# ML estimates for possibly hypothetical materials

When the (10-1) surface of GdO8RbTe2 (C2/c) (from the bulk band edges) is calculated with ML-r2SCAN meta-GGA, the ionization energy is 7.1 eV.

We ran ML-r2SCAN meta-GGA on the (10-10) surface of As2O6Sr (P-31m) (from the bulk band edges) and found that its ionization energy is 8.3 eV.

When the (001) surface of C2Cl3CuN4S (P2_1/c) (from the bulk band edges) is calculated with ML-r2SCAN+rVV10, the ionization energy is 6.3 eV.

We ran ML-r2SCAN meta-GGA on the (10-1) surface of ordered Cd0.5Zn0.5O (Pc) (from the bulk band edges) and found that its ionization energy is 5.8 eV.